Estimates for ideal, clean interfaces

ML-estimated r2SCAN+rVV10 predicts that a rhombohedral Pt2Te3 (0001)/antiperovskite Ti3InN (100) stack has a work of separation of 1.67 J/m².
ML-estimated r2SCAN+rVV10 predicts that Fm-3m YH2(111) on Pm-3m TmAu(111) has a work of separation of 1.66 J/m².
ML-estimated r2SCAN+rVV10 gives a cubic FeCo (110)/tetragonal CoSn2 (110) stack a work of separation of 2.88 J/m².
ML-estimated r2SCAN+rVV10 predicts that Pm-3m SrMg(100) on Im-3m W(110) has a work of separation of 2.52 J/m².
ML-estimated r2SCAN+rVV10 gives a L10 MnPt (110)/zinc-blende AlSb (110) stack (remark: this method failed a lab check: work of separation) a work of separation of 2.12 J/m².
ML-estimated r2SCAN+rVV10 predicts that a cubic Ca (111)/monoclinic Ti8Se3 (001) stack has a work of separation of 1.73 J/m².
ML-estimated r2SCAN+rVV10 predicts that Pmn21 WTe2(001) on Im-3m W(100) has a work of separation of 1.97 J/m².
ML-estimated r2SCAN+rVV10 gives P4/mmm MnPd(110) on Pm-3m LaCd(110) a work of separation of 2.53 J/m².
ML-estimated r2SCAN+rVV10 gives P63/mmc C(0001) on P-62m Pd2Ge(10-10) a work of separation of 0.58 J/m².
ML-estimated r2SCAN+rVV10 gives the interface between Ti (0001) and NaTaO3 (120) (orthorhombic perovskite type) (remark: this method failed a lab check: a work of adhesion's change between two substrates) a work of separation of 2.27 J/m².
ML-estimated r2SCAN+rVV10 gives an orthorhombic SrZrO3 (001)/half-Heusler VFeSb (110) stack a work of separation of 2.17 J/m².
ML-estimated r2SCAN+rVV10 predicts that P63/mmc Ru(0001) on P6422 TaSi2(10-10) has a work of separation of 4.24 J/m².